Within ML-r2SCAN, Co74B17W9 glass (remark: a learned potential made the glass; the modulus is about 15% above a fully relaxed glass's) is found to have a Young's modulus of elasticity of 185 GPa. Within ML-r2SCAN+rVV10, amorphous Bi60N40 oxide (remark: a learned potential made the glass) is found to have a Young's modulus of elasticity of 41.3 GPa. Within ML-r2SCAN+rVV10, amorphous N93Ta7 oxide (remark: a learned potential made the glass) is found to have a Young's modulus of elasticity of 39.7 GPa. amorphous Fe56Nb13Si31 was studied in ML-r2SCAN (remark: a learned potential made the glass; the modulus is about 15% above a fully relaxed glass's), where its Young's modulus of elasticity equals 166 GPa. amorphous Sb45S55 was studied in ML-r2SCAN+rVV10 (remark: a learned potential made the glass), where its Young's modulus of elasticity equals 19.9 GPa. Within ML-r2SCAN, Pd39Zr27Ti18Mg16 glass (remark: a learned potential made the glass; the modulus is about 15% above a fully relaxed glass's) is found to have a Young's modulus of elasticity of 79 GPa. Fe60P40 glass was studied in ML-r2SCAN (remark: a learned potential made the glass; the modulus is about 15% above a fully relaxed glass's), where its Young's modulus of elasticity equals 157 GPa. Within ML-r2SCAN+rVV10, Mo64Si36 glass (2.569 g/cc) (remark: a learned potential made the glass) is found to have a Young's modulus of elasticity of 233 GPa. Co80P15Mo5 glass was studied in ML-r2SCAN (remark: a learned potential made the glass; the modulus is about 15% above a fully relaxed glass's), where its Young's modulus of elasticity equals 164 GPa. Within ML-r2SCAN, Fe49P29Y16Sn6 glass (remark: a learned potential made the glass; the modulus is about 15% above a fully relaxed glass's) is found to have a Young's modulus of elasticity of 107 GPa. Within ML-r2SCAN+rVV10, Y2O3-SiO2-Al2O3 glass (molar ratio 33.6:60.1:6.3) (remark: a learned potential made the glass) is found to have a Young's modulus of elasticity of 98 GPa. Within ML-r2SCAN+rVV10, Se33Si29As27Ge11 glass (remark: a learned potential made the glass) is found to have a Young's modulus of elasticity of 32.8 GPa. Within ML-r2SCAN+rVV10, B0.61La0.22Ca0.17O0.5N0.61 glass (remark: a learned potential made the glass) is found to have a Young's modulus of elasticity of 73 GPa. Si0.7C0.3 glass (2.515 g/cc) was studied in ML-r2SCAN+rVV10 (remark: a learned potential made the glass), where its Young's modulus of elasticity equals 169 GPa. Within ML-r2SCAN+rVV10, HfO2-La2O3-ZrO2 glass (molar ratio 64.6:26.6:8.9) (remark: a learned potential made the glass) is found to have a Young's modulus of elasticity of 110 GPa. Within ML-r2SCAN+rVV10, La0.9Zr0.1O1.13N0.28 glass (remark: a learned potential made the glass) is found to have a Young's modulus of elasticity of 75 GPa.